| compound | space group | case | theory | remark | result |
|---|---|---|---|---|---|
| Bi-II | - | dilute limit of Zn doping | ML-r²SCAN+rVV10 | - | solution energy E$_{sol}$ (elemental solute reference) 0.6 eV |
| Ti$_{6}$Tc$_{3}$GeTe$_{2}$O$_{18}$ | Cc, monoclinic | neutral germanium-site vacancy (V$_\text{Ge}$), Ge-rich | ML-r2SCAN | - | formation energy 2.5 eV |
| GeVO$_{4}$(OH) | Pnma, orthorhombic | (0 0 1) face | ML-r²SCAN+U+rVV10 | - | ionisation energy 7.9 eV |
| Cs$_{2}$AgTaTe$_{4}$ | C2, monoclinic | (1 0 0) face | ML-r²SCAN+rVV10 | - | surface energy per unit area 0.2 J/m² |
| Ag₃Cu₃P₂S₈ | P1 | substitutional holmium impurity at the silver site | ML-r²SCAN with HSE06 band edges | further charges may be stable; 4f levels left out | (1+/0) thermodynamic transition level above the valence band edge 1.3 eV |
| R-3m NaRhO2(0001) on P63mc GaN(10-10) | - | - | ML-r²SCAN+rVV10 | this method failed a lab check | work per unit area to separate the interface into two free surfaces 0.9 J/m² |
| KSmP$_{2}$O$_{6}$ | P2$_{1}$, monoclinic | - | ML-r2SCAN | without LO-TO splitting | highest Γ-point phonon frequency 1193 cm^-1 |
| Tl2PaVO6 | Fm-3m | - | ML-r2SCAN | - | effective mass of a hole (m*$_{h}$) 0.8 m0 |
| a-B$_{32}$H$_{14}$Si$_{54}$ (ρ = 2.081 g/cm³) | - | - | ML-r²SCAN+rVV10 | a learned potential made the glass | ΔE$_{form}$ 0.3 eV atom⁻¹ |
| Td-MoTe$_{2}$/single-layer PtS$_{2}$ | - | - | ML-r²SCAN+rVV10 | - | work of adhesion W$_{adh}$ for rigid separation 0.3 J/m² |
| interface of HgMgTe (50% Hg) with InSb on a (110) Zn$_{0.4375}$Cd$_{0.5625}$Te substrate | - | - | ML-HSE06+SOC | this method failed a lab check | barrier height for electrons going from the first layer to the second layer -0.2 eV |
| PrAgSn$_{2}$ | Cmcm, orthorhombic | - | ML-r2SCAN | - | bare plasma frequency ω$_{pl}$ 3.3 eV |
| Ba$_{2}$FeIrPd$_{4}$ | Amm2, orthorhombic | - | ML-r2SCAN | - | compression modulus 75 GPa |
| oxygen in palladium at 600 K | - | - | ML-r2SCAN | - | Gibbs energy of GB segregation -0.6 eV |
| ScMgRu4Ga2 | P4/mmm | (110) surface | ML-RPBE | - | nitrogen adsorption energy calculated with the RPBE functional -1.2 eV |
| tetragonal CuAlSe$_{2}$(101) contacted by orthorhombic HfSi$_{2}$(010) | - | - | ML-r²SCAN+rVV10 with HSE06 band edges | this method failed a lab check | Schottky barrier Φ$_{n}$ 1.1 eV |
| BaSr$_{2}$AlO$_{4}$F | P2$_{1}$/m, monoclinic | - | ML-r2SCAN | - | ε$_{s}$ 15 |
| Pnma Ca3SiO(001) on I-4 Cu2ZnSnS4(001), fit 3 | - | - | ML-r²SCAN+rVV10 with HSE06 band edges | - | barrier height for holes going from the film to the substrate 1.0 eV |
| CaYSi$_{2}$ | Pmmn, orthorhombic | - | ML-r²SCAN+rVV10 | - | predicted band-gap energy 0.0 eV |
| La$_{6}$ZnSi$_{2}$ | P-62m, hexagonal | (10-10) face | ML-r2SCAN | - | surface energy per unit area 0.8 J/m² |
| AgCl | I41/amd | - | ML-HSE06 | - | high-frequency relative permittivity 3.9 |
| rhombohedral Ba$_{3}$Nb$_{2}$O$_{8}$(0001) contacted by orthorhombic Cu$_{3}$Sn(100) | - | - | ML-r²SCAN+rVV10 with HSE06 band edges | this method failed a lab check | Schottky barrier Φ$_{n}$ 3.2 eV |
| CuCd2NiF8 | P-1 | - | ML-r²SCAN+U | - | effective mass of electrons 13 m0 |
| trigonal PtSe$_{2}$(0001)/rhombohedral YI$_{3}$(0001) interface | - | - | ML-r²SCAN+rVV10 | this method failed a lab check | work per unit area to separate the interface into two free surfaces 0.2 J/m² |